{"compound": "Sr-terminated SrHfO3(101) with a CuAu(101) overlayer", "method": "ML-r²SCAN+rVV10 with HSE06 band edges", "Schottky barrier height for electrons [eV]": 2.98}
{"compound": "Hg4Pd10O23F2", "space_group": "P2_12_12, No. 18", "method": "ML-r2SCAN", "formation energy from the elements [eV/atom]": -0.61}
{"compound": "melt-quenched amorphous Sb47In30Te23", "method": "ML-r²SCAN+rVV10", "remark": "a learned potential made the glass", "modulus of elasticity [GPa]": 33.9}
{"compound": "AmTaO4", "space_group": "P2/c, No. 13", "method": "ML-HSE06", "remark": "without LO-TO splitting", "ω_max(Γ) [cm^-1]": 813}
{"compound": "ScRh3/Si(111) stack, with segregated Pd", "method": "ML-r²SCAN with HSE06 band edges", "remark": "this method failed a lab check", "Schottky barrier height for electrons [eV]": 0.58}
{"compound": "Ti3Si2Ni8PI3 (11-22)", "space_group": "P-6m2, No. 187", "method": "ML-r2SCAN", "specific surface energy [J/m^2]": 0.56}
{"compound": "InGa3AgP2H2O12", "space_group": "P-1, No. 2", "method": "ML-HSE06", "predicted band gap Eg [eV]": 3.20}
{"compound": "SrTh2Te5", "space_group": "P2_1/c, No. 14", "method": "ML-G0W0 with spin-orbit coupling", "predicted band gap Eg [eV]": 1.35}